Estimates, from a fitted model

# ML-estimated band-gap energy [eV]; ML-estimated volume per atom [Å³]; ML-estimated room-temperature thermal conductivity [W/mK]
Zn2BaV2O8 = 3.15 14.61 1.70
K6V2.46Nb1.54S25 = 1.63 24.4 1.04
Ca4P2I3 = 2.36 31.2 1.40
bismuth lanthanum indium telluride (Bi$_{0.96}$La$_{0.04}$InTe) = 0.28 32.4 0.73
Ag3BBr6 = 2.92 27.0 0.293
sodium cadmium selenide (Na$_{2}$CdSe$_{2}$) = 2.33 25.4 1.44
Ba$_{4}$ZrAs$_{3.8}$P$_{0.2}$ = 0.85 33.6 0.84
CaAl$_{2}$S$_{3.85}$Se$_{0.15}$ = 4.53 22.0 2.08
lithium cadmium arsenide (LiCdAs) = 0.60 20.2 4.37
Mg6Cl2O5 = 6.85 12.15 7.8
cesium lithium rhenium fluoride (Cs$_{2}$LiReF$_{6}$) = 2.34 17.09 0.97
lithium potassium tungstate = 5.29 16.67 1.79
lithium titanium vanadium oxide (LiTi$_{1.6}$V$_{0.4}$O$_{4}$) = 0.99 10.27 2.89
Ag$_{2}$P$_{4}$O$_{11}$ = 4.86 12.87 2.00
cesium niobium thallium sulfide (Cs$_{2}$NbTlS$_{4}$) = 2.74 32.9 0.58
RbBGeSe$_{4}$ = 2.35 27.2 1.13